ML-r2SCAN+U predicts that triclinic LaAl3Mo4O14 (P-1) has a distance to the next conduction band of its spin of 0.06 eV.